Estimates from a network trained on simulations for known or invented materials:

Calculations on VMg₅O₆(11-1) surface (space group C2/m) (from the bulk band edges) with ML-DFT (r2SCAN) yield an E_vac − E_VBM of 2.66 eV. Calculations on ZrMgSe₃(011) surface (space group Imma) (from the bulk band edges) with ML-r²SCAN+rVV10 yield an E_vac − E_VBM of 5.71 eV.